# Machine-learning estimates for real and hypothetical materials (not first-principles results)

ML-DFT-r2SCAN run on Zr4Zn2Co2Pd [P1] finished: Fermi-level spin polarization magnitude = 1.0 %
ML-DFT-r2SCAN run on BaBeSi [P6_3/mmc, hexagonal] finished: elastic constant C13 = 26 GPa
ML-DFT-r2SCAN run on Mn3Ni4Al [Fmmm, orthorhombic] finished: unscreened free-carrier plasma energy ħω_p = 4.64 eV
ML-r2SCAN with HSE06 band edges run on low cordierite Mg2Al4Si5O18, H interstitial, in the growth that favours it most (remark: further charges may be stable) finished: defect formation energy ΔH_D,q (q = -1, E_F = E_V) = 7.14 eV
ML-DFT-r2SCAN run on ScRh2Ge2 [I4/mmm, tetragonal] finished: small-sphere absorption in water over the 400–700 nm range = 17.2 μm²/μm³
ML-DFT-r2SCAN run on BiCo2O2(AsO4) [Pnma, orthorhombic] finished: relative change in magnetic moment per unit volumetric strain, (dM/M)/(dV/V) = 0.09
ML-DFT-r2SCAN run on Ag2La2TiSe6 [P-31m] finished: isochoric specific heat capacity (298 K) = 0.264 J/(g K)
ML-r2SCAN+rVV10 shifted to the HSE06 gap run on Cs3Cd2SnCl9 [P-3m1, trigonal] finished: predicted excess of the optical onset over the energy gap = 1.112 eV
ML-DFT-r2SCAN run on Ra2Pa2O7 [Imma] finished: electronic polarizability α_e = 24.5 Å³ per formula unit
ML-DFT-r2SCAN run on Nb2In4Au3 [Cmcm, orthorhombic] finished: absorptive part of the interband relative permittivity at 0.5 eV = 43.3
ML-r2SCAN with HSE06 band edges run on FePS [P2_1/c, monoclinic], N-on-S substitution, in the growth that favours it most (remark: further charges may be stable) finished: defect formation energy ΔH_D,q (q = 0, E_F = E_V) = 2.78 eV
ML-DFT-r2SCAN run on RbLiTiO3 [R3, rhombohedral] finished: splitting of the top two valence bands = 0.013 eV